# Output of a DFT surrogate (not simulated directly)

With ML-r2SCAN and r2SCAN+rVV10, we obtain for LiBSe2 (space group C2/m) an optical permittivity ε_opt of 4.94. With ML-r2SCAN+rVV10, we obtain for a-Si:H (20 at.% H, ρ = 2.285 g/cm³) (remark: a learned potential made the glass) a Young modulus of 102 GPa. Calculations on the (0001) face of Sc3Ta2Mn3 (space group P63/mcm) with ML-r2SCAN+rVV10 yield a vacuum work function of 3.33 eV. With ML-r²SCAN, we obtain for ZrIrPt2 (space group P4/mmm) a modulus of rigidity (G) of 132 GPa.